Machine-learning estimates, not calculations

compound, functional, ideal work of separation [J/m^2]
orthorhombic dicobalt silicide (101) grown on WC-type molybdenum phosphide (10-10), estimated r2SCAN+rVV10, 3.99
Pnma TiB(101) on P4/mmm NbIr(110), estimated r2SCAN+rVV10, 4.93